Estimates, from a fitted model

For each compound: ML-estimated band gap [electronvolts]; ML-estimated formation enthalpy [eV/atom]; ML-estimated bulk modulus [gigapascals]; ML-estimated thermal conductivity [W/mK]
KBiFe2S5 | 0.77 -0.68 28.7 1.43
Cs3Li2Bi5S10 (Pnnm) | 1.1 -0.79 27.1 0.53
K5Cu2As3Se9 | 1.5 -0.71 19.3 0.83
Hg5.625Cd1.875As4Cl6 | 2.0 -0.59 31.2 0.57
TmNbO4 | 4.9 -3.46 177 2.90
BeLa2ZnTe5 | 1.2 -1.23 45.2 0.98
Mn3O6Ta | 3.0 -2.45 152 2.85
LiLaO2 | 5.3 -3.13 101 2.91
Pb0.591Cd0.277Sr0.0396Zn0.0924F2 | 5.3 -2.45 61 0.76
In2CuS3.465Se0.035 | 1.5 -0.65 60 2.51
HPb0.1C0.9O2 | 4.2 -1.14 22.4 1.80
Dy(GaSe2)3 | 2.1 -1.11 45.2 0.79
PrTl2P2S7 | 2.6 -0.87 27.8 0.61
Sb0.18As0.82SeI (Pnma) | 1.7 -0.18 18.5 0.82
Ba3Ti3Mn3W2O18 | 2.1 -2.85 126 1.74
CsInW2O6 | 1.3 -2.04 106 3.74